Estimates, from a fitted model

ML-estimated Young's modulus [GPa]:
AlCu₂Nd₂: 62
Fe₄Co₁₂Mg₅Gd₅Si₆: 160
Cmmm Ho2B6Ir3: 240
Ba₄Ge₂H₂O₉: 79
Dy₂Ge₂Mg₀.₄Zn₀.₆: 140
BrBMo: 90
ZnGeBiO: 60
Lu₂Ho₂Er₂Si₆O₂₁: 180